Learned estimates of DFT results (not simulated directly)

When Hf2Te(001) (C2/m) with a HfSe2(0001) (P-3m1) overlayer is calculated with ML-r2SCAN+rVV10 (remark: this method failed a lab check), the ideal work of separation (W_sep) is 0.67 J/m^2.

When PbSe(100) (Fm-3m) with a KZnF3(110) (Pm-3m) overlayer is calculated with ML-r2SCAN+rVV10 (remark: this method failed a lab check), the ideal work of separation (W_sep) is 0.38 J/m^2.

We ran ML-r2SCAN+rVV10 on BeO(0001)A (P6_3mc) with a La2O3(0001) (P-3m1) overlayer (remark: this method failed a lab check) and found that its ideal work of separation (W_sep) is 2.06 J/m^2.

We ran ML-r2SCAN+rVV10 on NbAs(001) (I4_1md) with a CuBS2(101) (I-42d) overlayer (remark: this method failed a lab check) and found that its ideal work of separation (W_sep) is 2.73 J/m^2.

When P63/m Ba4Ta2O9(0001) on I41/amd Mo2N(001) is calculated with ML-r2SCAN+rVV10 (remark: this method failed a lab check), the ideal work of separation (W_sep) is 0.51 J/m^2.

When I41/a NbO2(100) on P21/c NdSe2(100) is calculated with ML-r2SCAN+rVV10 (remark: this method failed a lab check), the ideal work of separation (W_sep) is 0.82 J/m^2.

When Fm-3m KCl(100) on C2/m BiSe2(100) is calculated with ML-r2SCAN+rVV10 (remark: this method failed a lab check), the ideal work of separation (W_sep) is 0.28 J/m^2.

When BaNiO3(10-10) (P6_3/mmc) with a ThSe(100) (Fm-3m) overlayer is calculated with ML-r2SCAN+rVV10 (remark: this method failed a lab check), the ideal work of separation (W_sep) is 3.20 J/m^2.

We ran ML-r2SCAN+rVV10 on BN(0001) (P6_3/mmc) with a PtSn2(110) (Fm-3m) overlayer (remark: this method failed a lab check) and found that its ideal work of separation (W_sep) is 0.32 J/m^2.

When Fm-3m NbC(100) on Cmcm ZrTe5(010) is calculated with ML-r2SCAN+rVV10 (remark: this method failed a lab check), the ideal work of separation (W_sep) is 0.56 J/m^2.

We ran ML-r2SCAN+rVV10 on CsS(101) (Immm) with a Bi2O2Te(103) (I4/mmm) overlayer (remark: this method failed a lab check) and found that its ideal work of separation (W_sep) is 0.45 J/m^2.

When NdNbO4(010) (C2/c) with a KTaO3(110) (Pm-3m) overlayer is calculated with ML-r2SCAN+rVV10 (remark: this method failed a lab check), the ideal work of separation (W_sep) is 1.23 J/m^2.

We ran ML-r2SCAN+rVV10 on TiN(100) (Fm-3m) with a Re(0001) (P6_3/mmc) overlayer (remark: this method failed a lab check) and found that its ideal work of separation (W_sep) is 2.76 J/m^2.

When ZrO2(110) (P2_1/c) with a MnSb(10-10) (P6_3/mmc) overlayer is calculated with ML-r2SCAN+rVV10 (remark: this method failed a lab check), the ideal work of separation (W_sep) is 0.64 J/m^2.

When SrSb2O6(10-12) (P-31m) with a ZnAl2Se4(100) (I-4) overlayer is calculated with ML-r2SCAN+rVV10 (remark: this method failed a lab check), the ideal work of separation (W_sep) is 0.58 J/m^2.

We ran ML-r2SCAN+rVV10 on Ba4As2O(001) (I4/mmm) with a Tm(0001) (P6_3/mmc) overlayer (remark: this method failed a lab check) and found that its ideal work of separation (W_sep) is 1.05 J/m^2.